Estimated by a model fitted to DFT

Formula; Case; Method; Binding energy of the pair in charge state +3 [eV]
monoclinic ZrO2; nearest-neighbor pair of tantalum substituting for zirconium and substitutional phosphorus on the zirconium sublattice; surrogate HSE06; -0.03